Machine-learning estimates for real and hypothetical materials (not calculations):

[ML-r²SCAN] NbTa3N2 in P-3m1, (20-21) surface plane: electron work function = 3.78 eV
[ML-r²SCAN] SmCu2Al in R-3m: formation energy from the elements = -0.34 eV per atom
[ML-HSE06 with spin–orbit coupling] In0.25Ga0.75As0.625Sb0.375/InP0.625As0.375 heterojunction, strained to GaAs (001) (remark: this method failed a lab check): band offset VBM(In0.25Ga0.75As0.625Sb0.375) − VBM(InAs0.375P0.625) = 0.66 eV
[ML-r²SCAN] Co2RuIr in I-4m2: formation energy from the elements = 0.10 eV per atom
[ML-r2SCAN with HSE06 band edges] Pd3Sn/3C-SiC(110) Schottky contact (remark: this method failed a lab check): n-type Schottky barrier = 0.65 eV
[an ML model of a learned potential] amorphous Ta71Sc17Al12 oxynitride with 39% N: mass density = 6.09 g/cm³
[ML-r2SCAN+rVV10] Co2Se3S in C2/m: ωp = 3.66 eV
[ML-r2SCAN+rVV10] SrZnS2 in Pnma, Sr_Zn + Zn_Sr antisite pair, charge: 0: formation energy of a close antisite pair = 2.37 eV
[ML-r2SCAN with HSE06's shift] amorphous Sb17Ge11Se72 (remark: a learned potential made the glass; this method failed a lab check): estimated Tauc gap = 1.48 eV
[ML-r2SCAN+rVV10] osmium(0001)–tin disulfide monolayer interface: unrelaxed separation energy per unit area = 5.95 J/m2
[ML-r²SCAN] AgPd2Te2 in P-6m2: bulk modulus B0 = 90 GPa
[ML-r2SCAN+rVV10 with HSE06 band edges] TiAl(101) on SrO-ended SrTiO3(001) (cubic perovskite structure): n-type Schottky barrier = 0.04 eV
[ML-r2SCAN with HSE06 band edges] LaZn/zinc oxide (10-10) Schottky contact (remark: this method failed a lab check): n-type Schottky barrier = -0.33 eV
[ML-r2SCAN+rVV10 with HSE06 band edges] YBiSe3 in P2_1/m, interstitial N (N_{i}), at the defect's most favorable μ limit (remark: further charges may be stable): defect formation energy with EF halfway between the VBM and CBM = 3.00 eV
[ML-r2SCAN+rVV10] cubic ruthenium aluminide (111)/hexagonal tungsten diselenide (0001) junction (remark: this method failed a lab check): work of separation per unit area = 1.35 J/m2
[ML-r²SCAN] Ba6IrPtAu2 in R3: estimated VBM–CBM gap = 0.00 eV
[ML-r2SCAN with HSE06 band edges] scandium trialuminide/zinc oxide (10-10) Schottky contact (remark: this method failed a lab check): n-type Schottky barrier = -0.37 eV
[an ML model of a dielectric-dependent hybrid with spin–orbit coupling] Pb0.5Ca0.5HfO3/barium stannate heterojunction, strained to LaScO3 (001) (remark: this method failed a lab check): band offset VBM(Ca0.5Pb0.5HfO3) − VBM(BaSnO3) = 1.62 eV
[ML-HSE06 with spin–orbit coupling] In0.5Al0.5As0.75Sb0.25/AlSb0.3125As0.6875 heterojunction, strained to GaAs0.625Sb0.375 (001) (remark: this method failed a lab check): band offset VBM(In0.5Al0.5As0.75Sb0.25) − VBM(AlAs0.6875Sb0.3125) = 0.28 eV
[ML-r2SCAN+rVV10] monolayer α-In2Se3 (tetrahedral In down) on Ir(111): unrelaxed separation energy per unit area = 0.91 J/m2
[ML-HSE06 with spin–orbit coupling] aluminum phosphide/In0.375Al0.5Ga0.125As heterojunction, strained to AlAs0.45P0.55 (110) (remark: this method failed a lab check): band offset CBM(In0.375Al0.5Ga0.125As) − CBM(AlP) = 0.16 eV
[ML-r²SCAN] amorphous alumina–crystalline Pb3Mo interface, with 7 O/nm² at the interface (remark: a learned potential made the glass; this method failed a lab check): effective metal work function = 4.77 eV
[ML-r²SCAN] amorphous SiO2/HfO2 with a mixed-oxide dipole layer (75% Al, 25% Sr) (remark: a learned potential made the glass; this method failed a lab check; the HfO2 is largely crystalline): Vth shift = -0.286 V
[ML-r2SCANh] K4Y3AsS20 in P2_1/c (remark: without LO-TO splitting): ω_max(Γ) = 509 1/cm
[ML-r2SCAN+rVV10] amorphous (ZnO)0.675(Al2O3)0.305(In2O3)0.02 (remark: a learned potential made the glass): Young's modulus of elasticity = 111 GPa
[ML-r²SCAN] Nb6O in Pmma, neutral vacancy on the O sublattice (V_{O}), μ_O at the O-rich limit: formation energy E_f = 5.05 eV
[ML-r2SCAN+rVV10 with HSE06 band edges] hexagonal Sr3GaN3(0001)/orthorhombic aluminum titanate (010) junction: band offset VBM(Sr3GaN3) − VBM(Al2TiO5) = 2.55 eV
[ML-r2SCAN+rVV10 with HSE06 band edges] orthorhombic Cu3Sn(001) on a monoclinic strontium germanate (100) substrate, coincidence cell 3 (remark: this method failed a lab check): n-type Schottky barrier = 1.38 eV
[ML-r2SCAN+rVV10] Cmcm KCuO2(010) on P-3m1 BaMg2P2(0001) (remark: this method failed a lab check): work of separation per unit area = 0.61 J/m2
[ML-r2SCAN+rVV10] P-Ti3AlC(110)/titanium disilicide (010) (Cmcm) junction (remark: this method failed a lab check): work of separation per unit area = 4.74 J/m2
[ML-r2SCAN with hybrid band edges] amorphous Sc0.6Al0.4O0.91N0.39 on 4H-SiC (remark: a learned potential made the glass; this method failed a lab check): conduction band offset (Sc0.6Al0.4O0.91N0.39 relative to 4H-SiC) = 0.48 eV
[ML-r²SCAN] amorphous Ni64Zr23Ti9Nb4 (remark: a learned potential made the glass): formation energy per atom = -0.30 eV per atom